## TiCo2 on ZnTe(001)
ML-r2SCAN with HSE06 band edges results
remark: this method failed a lab check
n-type Schottky barrier height: 1.36 eV

## TiH<sub>2</sub> on top of GaN(0001)
ML-r2SCAN with HSE06 band edges results
remark: this method failed a lab check
n-type Schottky barrier height: 0.82 eV

## VAu<sub>2</sub> on top of diamond(110)
ML-r2SCAN with HSE06 band edges results
remark: this method failed a lab check
n-type Schottky barrier height: 4.08 eV

## ZrRu on N-terminated diamond(111)
ML-r2SCAN with HSE06 band edges results
remark: this method failed a lab check
n-type Schottky barrier height: 1.79 eV